# Estimates from a network trained on simulations (not first-principles results)

ordered CdTe₀.₂₅Se₀.₅S₀.₂₅ (No. 121) was studied in ML-r2SCAN meta-GGA, where its constant-volume specific heat capacity at 298 K equals 0.251 J/g·K.